Machine-learning estimates, not calculations

We ran ML-predicted HSE06 on the Ti_Hf-Cu_i complex in monoclinic HfO2 (remark: shallow levels aren't counted) and found that its position of the -2/-3 level above the VBM is 5.66 eV.
When Re interstitial carrying total charge +2 in orthorhombic Si2N2O is calculated with ML-r2SCAN, the migration barrier is 0.89 eV.
When Mn at an In site next to Y substituting for In in cubic InP [F-43m] is calculated with estimated HSE06 (remark: shallow levels aren't counted), the transition level for +1/0 relative to the VBM is 0.23 eV.
When the nearest-neighbour pair of a single Sn atom replacing Al and substitutional Sn on the Al site in α-Al2O3 is calculated with surrogate HSE06 (remark: shallow levels aren't counted), the 0/-2 level below the conduction band minimum is 1.87 eV.
We ran ML-HSE06 on the Zr_Sc-Cu_i complex in bixbyite Sc2O3 (remark: shallow levels aren't counted) and found that its thermodynamic charge transition level (0/-1) from the valence band is 5.4 eV.
When the complex formed by carbon-site nickel and silicon-site vanadium in 4H-SiC [No. 186] is calculated with ML-predicted HSE06 (remark: shallow levels aren't counted), the charge-state transition level (1+/0) referenced to the VBM is 1.49 eV.
We ran estimated HSE06 on a nearest-neighbor pair of Zn replacing an In atom and Nb on the In site in bixbyite In2O3 [Ia-3] and found that its binding energy for E_F pinned at the host's own trapped hole's level is -0.11 eV.
We ran estimated HSE06 on Na on the B sublattice with one N atom in an interstitial position as its nearest neighbour in cubic BAs [F-43m] (remark: shallow levels aren't counted) and found that its thermodynamic charge transition level (-1/-2) from the valence band is 1.56 eV.
When a nearest-neighbor pair of a Be interstitial and a Be atom at an interstitial site in wurtzite GaN is calculated with ML-predicted HSE06, the binding energy (Fermi level at the valence band's top) is -1.53 eV.
We ran ML-predicted HSE06 on a complex of a Ca atom occupying a Zr site and the Zr vacancy in monoclinic ZrO2 [P21/c] (remark: shallow levels aren't counted) and found that its transition level below conduction band (0/-2) is 3.68 eV.
When a Mn_i interstitial beside a missing N atom in w-AlN is calculated with surrogate HSE06, the defect-pair binding energy for v_N(+1) + Mn_i(+2) → v_N–Mn_i(+3) is 0.01 eV.
When the nearest-neighbour pair of Si on the Hf sublattice and the Li_Hf substitutional defect in HfZrO4 [Pc] (an ordered alloy) is calculated with ML-estimated HSE06 (remark: shallow levels aren't counted), the 0/-1 charge-state transition energy above the VBM is 1.17 eV.
We ran ML-HSE06 on Al substituting for Ge with Mn at a site normally held by Ge as its nearest neighbour in quartz-type GeO2 and found that its binding energy of the pair in charge state +1 is 0.44 eV.
When Be_i with charge 0 in CaF2 (fluorite-type) is calculated with ML-predicted HSE06, the migration enthalpy is 0.82 eV.
We ran ML-predicted HSE06 on a vacancy left by a missing Ga atom paired with a single B atom replacing Zn at nearest-neighbour distance in crystalline InGaZnO4, with Ga and Zn ordered in rows (remark: shallow levels aren't counted) and found that its ε(-1/-2) referenced to the valence band edge is 1.39 eV.
We ran ML-predicted HSE06 on substitutional Ti on the Zr site immediately neighbouring La on the Zr sublattice in zircon, ZrSiO4 and found that its binding energy for La_Zr(-1) + Ti_Zr(-2) → La_Zr–Ti_Zr(-3) is -0.46 eV.
We ran ML-predicted HSE06 on the Ga-on-Si substitution and an interstitial H atom side by side in α-quartz SiO2 [P3221] (remark: shallow levels aren't counted) and found that its ε(+1/0) above the valence band maximum is 0.23 eV.
When As on the Si sublattice and Mn at a site normally held by Si on neighbouring sites in diamond cubic Si is calculated with ML-predicted HSE06, the binding energy (positive if they attract) (As_Si(+1) + Mn_Si(-1) → As_Si–Mn_Si(0)) is 0.94 eV.
When a single Zn atom replacing Sn paired with substitutional Y on the Sn site at nearest-neighbour distance in litharge-type SnO is calculated with ML-estimated HSE06, the binding energy (positive if they attract) (Fermi level at the conduction band's bottom) is 0.61 eV.
We ran estimated HSE06 on a complex of a Ge_B substitution and a V_N vacancy in h-BN [P63/mmc] and found that its binding energy (positive if they attract) (between neutral defects) is 5 eV.
We ran surrogate HSE06 on the V_Ga-V_Ga pair in beta-Ga2O3 [C2/m] and found that its binding energy in the neutral charge state is 1.65 eV.
When the -1 state of interstitial Bi in SiGe [F-43m] (ordered zinc-blende) is calculated with surrogate r2SCAN, the diffusion barrier is 1.34 eV.
When B on Si's site next to Sr on Si's site in β-Si3N4 [P63/m] is calculated with ML-HSE06 (remark: shallow levels aren't counted), the thermodynamic charge transition level (+1/0) from the valence band is 0.58 eV.
When the Hf_Cu-Lu_Cu pair in cuprite Cu2O is calculated with ML-HSE06, the binding energy (attraction positive) for Hf_Cu(+1) + Lu_Cu(+1) → Hf_Cu–Lu_Cu(+2) is -0.06 eV.